Neural-network predictions for known or invented materials

Al2CoSn (space group I-42m), neutral Co vacancy defect, Co-rich by ML-r²SCAN -> defect formation energy 1.53 eV
CaHf(AsO4)2 (space group I-4m2), neutral As vacancy defect, As-rich by ML-r2SCAN+rVV10 -> defect formation energy 9.29 eV
La2CoNiGe4 (space group Amm2), neutral Ni vacancy defect, Ni-rich by ML-r²SCAN -> defect formation energy 1.31 eV
Ni13Pt2Al4Si (space group P4/m), neutral Al vacancy, Al-rich by ML-r²SCAN -> defect formation energy 3.45 eV
KCu3WS4 (space group P21), neutral Cu vacancy defect, Cu-rich by ML-r²SCAN -> defect formation energy 0.36 eV
NiGa11 (space group I41/amd), neutral Ga vacancy, Ga-rich by ML-r²SCAN -> defect formation energy -0.03 eV
Mg10Ta4V8Co3O40 (space group Cmce), neutral O vacancy defect, O-rich by ML-r2SCAN+U -> defect formation energy 4.99 eV
Sc3Ir4Si4 (space group Immm), neutral Si vacancy defect, Si-rich by ML-r²SCAN -> defect formation energy 2.91 eV
CuGa3O6 (space group P2/m), neutral O vacancy defect, O-rich by ML-r²SCAN -> defect formation energy 1.57 eV
Ca6GaSn2 (space group P-62m), neutral Ga vacancy defect, Ga-rich by ML-r²SCAN -> defect formation energy 1.48 eV
BaZn2 (space group C2/c), neutral Zn vacancy defect, Zn-rich by ML-r²SCAN -> defect formation energy 0.56 eV
Mn8Al3 (space group P-1), neutral Mn vacancy, Mn-rich by ML-r²SCAN -> defect formation energy 1.08 eV